Learned estimates of DFT results for real and hypothetical materials (not first-principles results):

BeAl4S7 (C2/m), calculated at 300 K by ML-DFT-r2SCAN -> lattice thermal conductivity without isotope scattering 4 W m-1 K-1
interface of NaNbO3 with CaSnO3 grown on SrTiO3(001) by an ML model of a dielectric-dependent hybrid + spin-orbit coupling (remark: this method failed a lab check) -> band offset CBM(CaSnO3) − CBM(NaNbO3) 1.1 eV
bilayer of SiAs by ML-r²SCAN+rVV10 (remark: this method failed a lab check) -> interfacial work of separation 0.26 J/m^2
a-Ga46.9O18.6N34.5 by ML-r²SCAN with HSE06's shift (remark: a learned potential made the glass; this method failed a lab check) -> estimated Tauc gap 2.6 eV
bilayer of BiSbSe3 by ML-r²SCAN+rVV10 (remark: this method failed a lab check) -> interfacial work of separation 0.29 J/m^2
a-SiO2/a-HfO2 interface with TiO_x interlayer (Ti dose 10.9×10¹⁴ cm⁻²) by ML-DFT-r2SCAN (remark: a learned potential made the glass; this method failed a lab check; the HfO2 is largely crystalline) -> threshold voltage shift -0.09 V
MnNi5Ge3(11-22) slab (P63/mcm) by ML-DFT-r2SCAN -> E_vac − E_F 4.6 eV
BaHf0.75Ti0.25O3/LaAl0.25Sc0.75O3 on LaScO3(001) by an ML model of a dielectric-dependent hybrid + spin-orbit coupling (remark: this method failed a lab check) -> band offset VBM(BaHf0.75Ti0.25O3) − VBM(LaAl0.25Sc0.75O3) -0.2 eV
interface of β-Al1.25In0.25Ga0.5O3 with β-AlIn0.25Ga0.75O3 grown on β-Al0.5Ga1.5O3(001) by an ML model of a dielectric-dependent hybrid + spin-orbit coupling (remark: this method failed a lab check) -> band offset CBM(β-AlIn0.25Ga0.75O3) − CBM(β-Al1.25In0.25Ga0.5O3) -0.1 eV
KLi2PaGe2Se6 (C2/m) by ML-DFT-r2SCAN -> effective mass of holes 0.8 m_e
Sr2CrTaO6 (C2/m) by ML-r²SCAN+U -> effective mass of holes 4 m_e
TiGaMg6 (P4/mmm) by ML-DFT-r2SCAN -> B_0 54 GPa
Te (R-3m), isolated Zn impurity by ML-r²SCAN+rVV10 -> heat of solution ΔH_sol from the pure element -0.2 eV
Ti2GeSi3(0 1 1) slab (Pmma) by ML-RPBE -> RPBE ΔE_ads(*H) -0.2 eV
C impurity in Ir at T = 500 K by ML-DFT-r2SCAN -> ΔG_seg (bulk → GB) -1.2 eV
Pr3Ag3Sb4 (I-43d) by ML-DFT-r2SCAN -> ion-clamped dielectric constant (r²SCAN) 23